Surrogate-model predictions

Task: estimate the estimated r2SCAN+rVV10 result for CaCN₂(01-12) (R-3m) with a HgCdTe₂(112) (P-4m2) [zincblende (110)] overlayer.
Answer: work of interfacial separation 0.3 J m⁻²

Task: estimate the estimated r2SCAN+rVV10 result for Cu₃Au(110) (Pm-3m) with a TiSi₂(010) (Cmcm) overlayer.
Answer: work of interfacial separation 3.6 J m⁻²